Surrogate-model predictions for real and hypothetical materials (not calculations)

We ran ML-r2SCAN+rVV10 on amorphous Hf57Fe16Al16Zr11 oxynitride with 28% N (remark: a learned potential made the glass) and found that its formation energy is -2.9 eV/atom.